Output of a DFT surrogate

## NiPt3B4 [P2_1/m, monoclinic]
ML-DFT (r2SCAN) results
αV/3 at 300 K: 8.3 10⁻⁶/K

## Mg2SnSiAs4 [P2/c, monoclinic]
ML-r²SCAN, quasi-harmonic to first order results
r2SCAN-calculated average linear thermal expansivity at T = 300 K: 6.5 10⁻⁶/K

## GaLa3O6 [Pm-3n, cubic]
ML-r²SCAN, quasi-harmonic to first order results
r2SCAN-calculated average linear thermal expansivity at T = 300 K: 9.2 10⁻⁶/K

## Cu2GeO4 [Pnma]
ML-r²SCAN, quasi-harmonic to first order results
r2SCAN-calculated average linear thermal expansivity at T = 300 K: 8.1 10⁻⁶/K

## ZnAl10O16 [Cm, monoclinic]
ML-DFT (r2SCAN) results
αV/3 at 300 K: 4.6 10⁻⁶/K

## Sr2Mg12Ga2SiPt6 [P1, triclinic]
ML-DFT (r2SCAN) results
αV/3 at 300 K: 14.0 10⁻⁶/K

## Re2FePd [P-6m2]
ML-DFT (r2SCAN) results
αV/3 at 300 K: 7.7 10⁻⁶/K

## HfAuIn [P-62m, hexagonal]
ML-r²SCAN, quasi-harmonic to first order results
r2SCAN-calculated average linear thermal expansivity at T = 300 K: 11.2 10⁻⁶/K

## Ni2Si [P-62m]
ML-DFT (r2SCAN) results
αV/3 at 300 K: 11.5 10⁻⁶/K

## Dy6Y3Sc3Ga2Ge9 [P3m1, trigonal]
ML-r²SCAN, quasi-harmonic to first order results
r2SCAN-calculated average linear thermal expansivity at T = 300 K: 11.1 10⁻⁶/K

## Sb4Ag3Se [Pm, monoclinic]
ML-r²SCAN+rVV10, quasi-harmonic to first order results
r2SCAN-calculated average linear thermal expansivity at T = 300 K: 15.7 10⁻⁶/K

## SrMgO3 [Pm-3m]
ML-r²SCAN, quasi-harmonic to first order results
r2SCAN-calculated average linear thermal expansivity at T = 300 K: 15.7 10⁻⁶/K

## La4Pd2N [C2/m]
ML-r²SCAN, quasi-harmonic to first order results
r2SCAN-calculated average linear thermal expansivity at T = 300 K: 11.0 10⁻⁶/K

## AlNi3Ga2 [C2/m, monoclinic]
ML-r²SCAN, quasi-harmonic to first order results
r2SCAN-calculated average linear thermal expansivity at T = 300 K: 12.6 10⁻⁶/K

## Ti3Nb20Ge7 [Immm, orthorhombic]
ML-r²SCAN, quasi-harmonic to first order results
r2SCAN-calculated average linear thermal expansivity at T = 300 K: 7.4 10⁻⁶/K

## RuPt3 [Pm-3m, cubic]
ML-DFT (r2SCAN) results
αV/3 at 300 K: 9.2 10⁻⁶/K

## ZrCrB2 [Amm2, orthorhombic]
ML-r²SCAN, quasi-harmonic to first order results
r2SCAN-calculated average linear thermal expansivity at T = 300 K: 6.2 10⁻⁶/K

## zinc silicon phosphide [I-42d, tetragonal]
ML-r²SCAN, quasi-harmonic to first order results
r2SCAN-calculated average linear thermal expansivity at T = 300 K: 5.3 10⁻⁶/K

## Hg2ReO5 [P2_1/c, monoclinic]
ML-r²SCAN, quasi-harmonic to first order results
r2SCAN-calculated average linear thermal expansivity at T = 300 K: 14.6 10⁻⁶/K

## CdAs4O9 [P4/n, tetragonal]
ML-r²SCAN+U results
αV/3 at 300 K: 11.2 10⁻⁶/K

## YVAs2Pt4Rh4 [Cmce]
ML-DFT (r2SCAN) results
αV/3 at 300 K: 9.2 10⁻⁶/K

## MnAs2 [P6_3mc, hexagonal]
ML-DFT (r2SCAN) results
αV/3 at 300 K: 13.3 10⁻⁶/K

## HfTiMnVNi2 [Cmcm]
ML-r²SCAN, quasi-harmonic to first order results
r2SCAN-calculated average linear thermal expansivity at T = 300 K: 9.7 10⁻⁶/K

## Ca8ScGa6Co2Cu3 [P3m1]
ML-r²SCAN, quasi-harmonic to first order results
r2SCAN-calculated average linear thermal expansivity at T = 300 K: 16.7 10⁻⁶/K